Estimated by a model fitted to DFT

| Compound | Method | Remark | Work of separation [J/m²] |
|---|---|---|---|
| Fm-3m Pd(110) on Fm-3m RbBr(100) | estimated r²SCAN+rVV10 | this method failed a lab check: work of separation | 0.62 |
| lanthanum fluorosulfide (101) on a gallium arsenide (100) substrate | estimated r²SCAN+rVV10 | - | 0.95 |
| yttrium monosilicide (111) on a ruthenium disulfide (100) substrate | estimated r²SCAN+rVV10 | this method failed a lab check: work of separation | 1.8 |
| V$_3$B$_2$(100) on a tin tungstate (010) substrate | estimated r²SCAN+rVV10 | this method failed a lab check: work of separation | 2.58 |